| crystal | symmetry | method | absorption threshold for vertical transitions at α = 10 μm⁻¹ [eV] |
|---|---|---|---|
| ZnC4N6 (zinc dicyanamide) | P42/mnm, #136 | ML-r2SCAN shifted to the HSE06 gap | 6.35 |
| AsF5 | P21/c | ML-r2SCAN+rVV10 shifted to the HSE06 gap | 8.39 |
| TbTaO4 | C2/c | ML-r2SCAN shifted to the HSE06 gap | 6.36 |
| Pb2Mn2RbKCl10 | P4/mbm, #127 | ML-r2SCAN+U+rVV10 shifted to the HSE06 gap | 4.89 |
| GaCo4CuSe8 | F-43m, #216 | ML-r2SCAN shifted to the HSE06 gap | 1.84 |
| BaNa2SiS4 | I-42m, #121 | ML-r2SCAN shifted to the HSE06 gap | 5.14 |
| FrBO2 | R-3c, #167 | ML-r2SCAN shifted to the HSE06 gap | 7.26 |
| SeS2 (selenium disulfide) | R3, #146 | ML-r2SCAN+rVV10 shifted to the HSE06 gap | 2.98 |